Cs2Cu3AgF14 (Pmn2_1, #31), at a temperature of 300 K
functional: ML-r2SCAN
lattice contribution to thermal conductivity in the isotopically pure limit: 0.98 W/mK

single-layer Sb2Te3 in contact with CoSi2(111)
functional: ML-r²SCAN+rVV10 with HSE06 band edges
remark: this method failed a lab check
electron barrier height: -0.03 eV

Cu2CdHfS4 (I-4, #82), Hf vacancy, defect formation energy minimized over growth conditions
functional: ML-r²SCAN with HSE06 band edges
remark: further charges may be stable
defect formation energy at mid-gap: 1.93 eV

BaNaAlZnSe4 (Pmn2_1, #31)
functional: ML-r2SCAN
predicted bandgap: 2.62 eV

Zr3TeO8 (P1)
functional: ML-r²SCANh
electronic part of the relative permittivity (ε_el): 4.64

LaNiH4 (Cmcm), (010) surface
functional: ML-r2SCAN
energy of hydrogen adsorption with the regularized-restored SCAN (r²SCAN) functional: 0.18 eV

Cs2RbAg3P2 (R-3m, #166), (01-12) surface
functional: an ML model of the study of adsorption in HSE06 (starting from r²SCAN+rVV10's structures)
E_ads(O) from HSE06: 0.71 eV

ZnS(110) (F-43m)/Pb2ZrTiO6(110) (I4mm) [perovskite (100)] interface
functional: ML-r²SCAN+rVV10 with HSE06 band edges
hole barrier from ZnS into Pb2ZrTiO6: 0.53 eV

Ba3WO6 (I4/m, #87), at a temperature of 300 K
functional: ML-r²SCAN+U
lattice contribution to thermal conductivity in the isotopically pure limit: 1.36 W/mK

I4/mcm Ta2Ni(101) on P42/mnm MgSb2O6(001)
functional: ML-r²SCAN+rVV10 with HSE06 band edges
remark: this method failed a lab check
electron barrier height: 0.13 eV

Pd, Ag at infinite dilution
functional: ML-r2SCAN
enthalpy of dissolution of the solute from its elemental form: -0.01 eV

Ru(0001) in contact with S-terminated Ti2SC(0001) (211 MAX type)
functional: ML-r²SCAN+rVV10
remark: this method failed a lab check
reversible work per unit area to separate the interface into two free surfaces: 2.67 J/m2

PdSn5Au2 (Cm, #8)
functional: ML-r2SCAN
enthalpy of formation: -0.13 eV atom⁻¹

LaY2Se4 (Cmcm)
functional: ML-r²SCAN+rVV10
predicted bandgap: 0.00 eV

LaScAl6 (P-6m2, #187)
functional: ML-r2SCAN
bulk modulus: 76 GPa

NbAs(001) (I4_1md)/Nb2Se9(010) (P-1)
functional: ML-r²SCAN+rVV10
remark: this method failed a lab check
work per unit area to separate the interface into two free surfaces: 3.15 J/m2

Nb5GaGe3 (P6_3/mcm, #193)
functional: ML-r2SCAN
enthalpy of formation: -0.49 eV atom⁻¹

Pd3B on AlGaAs2(001)
functional: ML-r2SCAN
areal energy density of the interface: 0.42 J/m2

amorphous Ge36Se14Te50
functional: ML-r²SCAN with HSE06's shift
remark: a learned potential made the glass; this method failed a lab check
predicted Tauc gap: 0.57 eV

interface of SrSnO3 with Sr0.5Pb0.5Sn0.75Ge0.25O3 (substrate: SrTiO3(001))
functional: an ML model of a dielectric-dependent hybrid + spin-orbit coupling
remark: this method failed a lab check
hole barrier from SrSnO3 into Sr0.5Pb0.5Sn0.75Ge0.25O3: -1.29 eV

TmMg(100) (Pm-3m)/Ge(100) (Fd-3m)
functional: ML-r²SCAN+rVV10
remark: this method failed a lab check
work per unit area to separate the interface into two free surfaces: 3.11 J/m2

CuMnCl6 (Pbam)
functional: ML-HSE06
predicted bandgap: 1.09 eV

CsGeON (Pca2_1, #29)
functional: ML-r2SCAN
remark: without LO-TO splitting
ω_max(Γ): 881 cm^-1

LiZn2BS4 (I-42m, #121)
functional: ML-r2SCAN
r2SCAN electronic dielectric constant: 5.20

amorphous Ge46Ga19S35
functional: ML-r²SCAN+D3
remark: a learned potential made the glass
predicted electronic band gap ignoring tail states: 1.51 eV

MgGa2GeP4 (I-42m, #121)
functional: ML-r²SCAN+rVV10
bulk modulus: 81 GPa

Te (P3_121, #152), N substitutional
functional: ML-r²SCAN+rVV10 with HSE06 band edges
remark: further charges may be stable
(-1/0) CTL above the VBM: 0.01 eV

Fm-3m YSe(100) on R-3m Bi(0001), fit 2
functional: ML-r²SCAN+rVV10
remark: this method failed a lab check
work per unit area to separate the interface into two free surfaces: 0.71 J/m2

La8V3Co2Ir6Pt5 (Pc, #7)
functional: ML-r2SCAN
shear modulus: 37.2 GPa

YSi4SnO6 (P1, #1)
functional: ML-r2SCAN
average lattice thermal conductivity κ_L at 300 K without isotope scattering (Boltzmann transport equation, r2SCAN): 3.4 W/mK

CrSeO6 (Pm, #6)
functional: ML-r2SCAN
r2SCAN electronic dielectric constant: 4.15

amorphous Ga48Ge30Zn22 oxide
functional: ML-r2SCAN
remark: a learned potential made the glass
total dielectric constant (electronic + ionic): 10.6